Approximate values: calculated results with some random noise added.

Question: For the (Be(Ga) + V(Ga)) complex in β-Ga2O3 (C2/m) (remark: Be_Ga–v_Ga(0) can rearrange into a lower defect; Be_Ga–v_Ga can rearrange into a lower defect), what is the E_CBM - E(0/2-) in approximate HSE06 hybrid DFT? Answer: about 2.92 eV.
Question: For the (Si(Al) + V(O)) complex in sapphire (Al2O3) (remark: Si_Al–v_O(-3) can rearrange into a lower defect; Si_Al–v_O can rearrange into a lower defect), what is the E_CBM - E(2-/3-) in approximate HSE06 hybrid DFT? Answer: about 0.08 eV.
For the E_CBM - E(+/0) for Li(Be) in wurtzite BeO (P6_3mc), the approximate HSE06 hybrid DFT value is about 9.37 eV.
Going by approximate HSE06 hybrid DFT, the E_CBM - E(+/0) for the (Al(Si) + H(i)) complex in Si2N2O (Cmc2_1) should be about 6.02 eV.
Note that the approximate HSE06 hybrid DFT E_CBM - E(0/2-) for the (Ca(Hf) + Si(Hf)) complex in monoclinic HfO2 (P2_1/c) (remark: the host may rearrange around Ca_Hf–Si_Hf(0)) is 4.4 eV.
In this work, the E_CBM - E(0/-) for Al(Si) in ZrSiO4 (I4_1/amd) at the approximate HSE06 hybrid DFT level is 5.61 eV.
Evaluating the E_CBM - E(2+/+) for the (Ga(Zr) + Nb(Zr)) complex in baddeleyite (ZrO2) (remark: the host may rearrange around Ga_Zr–Nb_Zr(+2)) with approximate HSE06 hybrid DFT gives 5.03 eV.
In the case of the (C(Si) + C(Si)) complex in Si, the E_CBM - E(-/2-) from approximate HSE06 hybrid DFT is about 0.46 eV.
Our approximate HSE06 hybrid DFT estimate of the E_CBM - E(2+/+) for the (Be(Ga) + V(Ga)) complex in gallium nitride GaN (remark: Be_Ga–v_Ga(+2) can rearrange into a lower defect; the host may rearrange around Be_Ga–v_Ga(+2); Be_Ga–v_Ga(+1) can rearrange into a lower defect; the host may rearrange around Be_Ga–v_Ga(+1); Be_Ga–v_Ga can rearrange into a lower defect) is 2.8 eV.
The table lists the approximate HSE06 hybrid DFT E_CBM - E(-/2-) for the (V(Ge) + Li(i)) complex in Ge (remark: the atom fills the vacancy) as 0.4 eV.
The approximate HSE06 hybrid DFT data give the E_CBM - E(5+/3+) for the (In(Hf) + S(O)) complex in monoclinic HfO2 (P2_1/c) (remark: In_Hf–S_O(+5) can rearrange into a lower defect; In_Hf–S_O(+5) may not be converged; a level of In_Hf–S_O may be missing) as 4.34 eV.
Our approximate HSE06 hybrid DFT estimate of the E_CBM - E(+/-) for the (F(O) + La(Al)) complex in α-Al2O3 is about 1.0 eV.
